Predictions of a model fitted to DFT for known or invented materials (not simulated directly).

Ca<sub>5</sub>Ba<sub>5</sub>Si<sub>2</sub>P<sub>4</sub> [P-1, triclinic] by ML-r2SCAN+rVV10 -> estimated energy band gap 0.69 eV
FeLi<sub>4</sub>O<sub>5</sub> [C2, monoclinic] by ML-r2SCAN -> estimated energy band gap 0.74 eV
In<sub>6</sub>Au<sub>4</sub>K [P-6m2, hexagonal] by ML-r2SCAN -> estimated energy band gap 0.00 eV
Sc<sub>4</sub>Mn<sub>3</sub>S<sub>8</sub> [Cmcm, orthorhombic] by ML-r2SCAN -> estimated energy band gap 0.00 eV
Co<sub>10</sub>Ge<sub>3</sub>O<sub>16</sub> [R-3m, rhombohedral] by ML-r2SCAN+U -> estimated energy band gap 2.35 eV
PtAlO4 [I41md] by ML-r2SCAN -> estimated energy band gap 0.00 eV
Tl2MgMnCl6 [P21/c] by ML-r2SCAN+U+rVV10 -> estimated energy band gap 4.10 eV
Ti2MnIr2CuGa2 [P-4m2] by ML-r2SCAN -> estimated energy band gap 0.00 eV